{"compound": "Ni2MnPtO8", "space_group": "P2/m", "method": "ML-r2SCAN+U", "vib. free energy (1000 K) [meV atom⁻¹]": -177}